Output of a DFT surrogate for possibly hypothetical materials

1L α-In2Se3 (octahedral In down) supported on Ru(10-11) | ML-r2SCAN+rVV10 with HSE06 band edges (remark: this method failed a lab check) | electron barrier -0.1 eV
HoWO4Cl (C2/m) | ML-r²SCAN | static dielectric constant 8
C24H34N2O10 (P-1, No. 2) | ML-r²SCAN | bulk modulus 13 GPa
Ag2GeTe2O (Cmc21) | ML-r2SCAN and r2SCAN+rVV10 | electronic permittivity 11